Surrogate-model predictions

Crystal & Theory & Remark & Result \\
\hline
cubic GaSb(100) with a monoclinic ZrTe₃(001) overlayer & estimated r²SCAN+rVV10 & this method failed a lab check: work of separation & separation work 0.39 J m⁻² \\
tetragonal NbTe₄(110) with a tetragonal W₅Si₃(110) overlayer & estimated r²SCAN+rVV10 & - & separation work 2.01 J m⁻² \\
Cmc21 Ca3Ti2O7(100) on Fm-3m RbI(100) & estimated r²SCAN+rVV10 & - & separation work 0.36 J m⁻² \\
orthorhombic Sr₂PdO₃(001) with a hexagonal Ru(0001) overlayer & estimated r²SCAN+rVV10 & this method failed a lab check: work of separation & separation work 0.92 J m⁻² \\
cubic Cs₂PbCl₆(111) with a trigonal CaMg₂Bi₂(0001) overlayer & estimated r²SCAN+rVV10 & - & separation work 1.24 J m⁻² \\
rhombohedral Al₂O₃(011̄2) with a tetragonal Ta₅Ge₃(110) overlayer & estimated r²SCAN+rVV10 & this method failed a lab check: work of separation & separation work 1.88 J m⁻² \\
interface between Ir(111) and Si-terminated V₃Si(111) & estimated r²SCAN+rVV10 & this method has passed no lab check, and failed one on pairs that react & ideal work of separation (W_sep) 5.02 J m⁻² \\
cubic Li₃Sb(100) with a hexagonal Ti(101̄0) overlayer & estimated r²SCAN+rVV10 & this method failed a lab check: work of separation & separation work 1.91 J m⁻² \\
orthorhombic SrCO₃(101) with a cubic KBr(100) overlayer & estimated r²SCAN+rVV10 & - & separation work 0.32 J m⁻² \\
Pm-3m FeNi3(100) on P4/mbm RbAlF4(001) & estimated r²SCAN+rVV10 & this method failed a lab check: work of separation & separation work 0.18 J m⁻² \\
CsCl-type LiTl(100) with an α-Pt₂Si(100) overlayer & estimated r²SCAN+rVV10 & - & separation work 2.36 J m⁻² \\
bcc W(111) with a tetragonal Hf₃Si₂(111) overlayer & estimated r²SCAN+rVV10 & - & separation work 4.8 J m⁻² \\